Estimates, from a fitted model

For each compound: ML-estimated bulk modulus K [gigapascals]; ML-estimated atomic volume [Å³]; ML-estimated thermal conductivity [W/(m K)]; ML-estimated formation enthalpy [eV/atom]; ML-estimated highest Raman-active frequency [cm⁻¹]
MgTl₂Cd₂O₆ = 131 13.36 3.1 -1.4 580
Sn(Cr₃S₄)₂ = 72 17.14 1.7 -0.8 381
B₂Sn₂O₇ = 160 10.49 10 -2.3 1331
Mg₀.₅₃Fe₀.₄₇O = 157 9.80 8 -2.3 521
KCa₄O₈ = 81 13.85 2.5 -2.3 832
Ag2IrO3 = 133 13.04 3.4 -0.53 610
Y₄Zr₃O₁₂ = 164 13.03 2.6 -3.9 765
Pr₂CuS₄ (Fd3̄m) = 74 21.5 1.2 -1.8 338
Mn₀.₉Zn₀.₁Te₂ = 36.2 27.6 1.5 -0.41 194
LiEuP = 45.4 21.6 3.1 -1.2 332
VCu₂Si = 158 12.48 16 -0.20 363
HoCr0.94Fe0.06O3 = 202 10.91 3.8 -3.2 700
Mg3CuO4 = 152 9.41 12 -2.5 567
Ba₂Cr₃ClO₆ = 94 15.27 2.7 -2.7 701
La7C6N15 = 98 14.99 4.0 -1.1 2035
Cd₂Bi₂O₇ = 141 13.55 2.6 -1.1 654